ML-r2SCAN+rVV10 predicts that C2H8Br2N4CdS2 (space group Cc) has a shear modulus of elasticity of 6.8 GPa.
ML-r2SCAN+U predicts that RbPdF6 (space group P21/c) has a shear modulus of elasticity of 9.5 GPa.
ML-DFT-r2SCAN gives Ba2Ga2O5 (space group Pbca) a shear modulus of elasticity of 33.7 GPa.
ML-DFT-r2SCAN predicts that CaY2Ta6Fe9 (space group I-43m) has a shear modulus of elasticity of 65 GPa.
ML-r2SCAN+rVV10 gives Hf2AsSe2 (space group R-3m) a shear modulus of elasticity of 30.8 GPa.
ML-DFT-r2SCAN predicts that Fe2Ir4CuSi (space group R-3m) has a shear modulus of elasticity of 110 GPa.
ML-DFT-r2SCAN gives Nb3Co3B2MoPt3 (space group Pmma) a shear modulus of elasticity of 122 GPa.
ML-DFT-r2SCAN predicts that Ti4MnBi2 (space group I4/mcm) has a shear modulus of elasticity of 50 GPa.